Machine-learning estimates for possibly hypothetical materials (not first-principles results):

melt-quenched amorphous Te-Si-Ga (13 at.% Si and 3 at.% Ga, balance Te); an ML model of a learned potential; ρ<sub>mass</sub> 5.17 g cm⁻³
Ga<sub>0.9</sub>La<sub>0.1</sub>O<sub>0.91</sub>N<sub>0.39</sub>/4H-SiC interface; ML-r2SCAN with hybrid band edges (remark: a learned potential made the glass; this method failed a lab check); CBO (Ga<sub>0.9</sub>La<sub>0.1</sub>O<sub>0.91</sub>N<sub>0.39</sub> relative to 4H-SiC) -0.98 eV
La<sub>14</sub>CaCu (P-6m2, no. 187); ML-r²SCAN; formation energy from the elements 0.01 eV atom⁻¹
Cs3SbSe4 (Pnma), (100) surface; ML-r2SCAN+rVV10; γ<sub>surf</sub> 0.27 J/m2
Y<sub>2</sub>Mo<sub>2</sub>S<sub>9</sub> (P-1, no. 2); ML-r²SCAN; predicted bandgap 1.00 eV
Sr<sub>2</sub>MgAg<sub>2</sub> (P4/mbm, no. 127), neutral vacancy on the Ag sublattice, Ag-rich; ML-r²SCAN; formation energy E<sub>f</sub> 0.68 eV
Bi<sub>5</sub>Sn<sub>2</sub>O<sub>12</sub> (C2/m, no. 12); ML-GGA-PBEsol; incompressibility 115 GPa
Ru(0001) deposited on fluorite-type PbF<sub>2</sub>(111); ML-r2SCAN+rVV10 (remark: this method failed a lab check); W<sub>sep</sub> 0.93 J/m2
NaNb3O8 (P21/c), Na and Nb on each other's sites, charge: 0; ML-r²SCAN; antisite pair formation energy (nearby sites) 2.41 eV
CsUNpO<sub>6</sub> (Imma, no. 74); ML-r²SCAN; predicted bandgap 0.85 eV
MnO (Pbcm), Cl on O's site; ML-HSE (remark: further charges may be stable); charge-state transition level (+1/0) referenced to the VBM 2.63 eV
MoO<sub>2</sub> (molybdenum dioxide) (P6<sub>3</sub>/mmc, no. 194), (0001) surface; ML-r²SCAN; ionization potential 6.42 eV